{"compound": "AsC3Ti4", "space_group": "R-3m, no. 166", "method": "ML-r2SCAN", "resistivity at 300 K [μΩ cm]": 24.8}
{"compound": "Y-Ru-Pd compound Y2RuPd", "space_group": "Fm-3m, no. 225", "method": "ML-r2SCAN", "resistivity at 300 K [μΩ cm]": 8.8}
{"compound": "FSn3", "space_group": "Pm-3m, no. 221", "method": "ML-r2SCAN", "resistivity at 300 K [μΩ cm]": 32.1}
{"compound": "Nb-Ga compound Nb2Ga", "space_group": "I4/mcm, no. 140", "method": "ML-r2SCAN", "resistivity at 300 K [μΩ cm]": 31.8}
{"compound": "PSSc2", "space_group": "P6_3/mmc, no. 194", "method": "ML-PBEsol", "resistivity at 300 K [μΩ cm]": 18.1}
{"compound": "K-Au-Ga compound KAu8Ga14", "space_group": "I4mm, no. 107", "method": "ML-r2SCAN", "resistivity at 300 K [μΩ cm]": 28.4}
{"compound": "Ag4AlAu4Pd12Zn3", "space_group": "P2_1/m, no. 11", "method": "ML-r2SCAN", "resistivity at 300 K [μΩ cm]": 5.6}
{"compound": "Ti3AlSi4", "space_group": "P4mm", "method": "ML-r2SCAN", "resistivity at 300 K [μΩ cm]": 22.8}
{"compound": "vanadium monoxide", "space_group": "Pm-3m, no. 221", "method": "ML-r2SCAN", "resistivity at 300 K [μΩ cm]": 22.9}
{"compound": "Na-Y-V compound NaY4V3", "space_group": "P4/mmm, no. 123", "method": "ML-r2SCAN", "resistivity at 300 K [μΩ cm]": 108}
{"compound": "Sc3TaRh12", "space_group": "P4/mmm", "method": "ML-r2SCAN", "resistivity at 300 K [μΩ cm]": 17.8}
{"compound": "Cr2Cu2Li2Mg6Pd9", "space_group": "P3m1, no. 156", "method": "ML-r2SCAN", "resistivity at 300 K [μΩ cm]": 21.1}
{"compound": "DyPdRuGe2", "space_group": "I-4m2", "method": "ML-r2SCAN", "resistivity at 300 K [μΩ cm]": 26.8}
{"compound": "magnesium platinum phosphide (MgPtP)", "space_group": "Pmc2_1, no. 26", "method": "ML-r2SCAN", "resistivity at 300 K [μΩ cm]": 85}
{"compound": "Co-Ni-Pd-Pt compound Co7NiPd2Pt2", "space_group": "R3m, no. 160", "method": "ML-r2SCAN", "resistivity at 300 K [μΩ cm]": 5.4}
{"compound": "La-Ce-Ni-Pt compound La2CeNi3Pt3", "space_group": "C2, no. 5", "method": "ML-PBEsol+SOC", "resistivity at 300 K [μΩ cm]": 69}